BaPr2CuO5 [Immm] was studied in ML-r²SCAN+U+rVV10, where its elastic shear modulus equals 64 GPa.